Estimates, from a fitted model

Columns: ML-estimated ionization energy [electronvolts]; ML-estimated atomic volume [Å³]; ML-estimated bulk modulus [GPa]; ML-estimated Knoop hardness [GPa]
Zn₀.₅₂Sn₁.₄₈N₂: 5.21 13.9 129 10.2
CH₆NSiBr₃: 6.70 16.3 9.5 0.90
LiSe₂Tl: 6.09 26 31.8 1.03
Rb₃Bi₂Cl₉: 7.08 32 15.3 0.57
K2CuC3Cl16: 7.60 25 10.3 0.90
Cr0.9Ga0.1O1.02: 4.92 10.6 155 9.8
monoclinic NiInO₃ (C2/m, no. 12): 6.49 10.5 183 10.1
K₃Al₂P₃: 3.20 26 28.4 2.40
Ba₁.₀₉Sn₀.₉₁O₂: 4.05 20 50 3.38
H3AlN2: 5.98 9.7 29.5 3.69
Cs₃Li₃I₁₂Bi₂: 6.27 42 11.3 0.66
GdTi₆N₉: 4.91 10.5 234 15.7
CaHgH₅I₃N₂: 6.00 21 15.8 0.95
trigonal Rb₃Dy₂Br₉ (P3̄m1, no. 164): 6.83 35 14.4 0.490
Ni₀.₈₅Pt₀.₁₅O: 5.80 9.5 194 5.8
Cs₀.₉₂Rb₀.₀₈SrBr₃: 7.01 40 16.4 0.314
AlSe: 5.89 24 30.1 1.82
Au₃BiS₃: 5.63 22 34.5 1.26
Ga0.75In0.25P: 5.83 22 82 7.5
rhombohedral Bi₀.₈₅Tm₀.₁₅Br₃ (R3̄, no. 148): 7.32 35 13.4 0.61
Cs₃Sb₂F₉: 7.20 21 14.9 1.02
W₀.₁₅Sn₀.₈₅H₅CCl₃N₂: 6.63 15.3 11.5 1.00
KLi2Sb: 3.24 26 21.3 1.66
BaAgSF: 5.04 21 56 1.55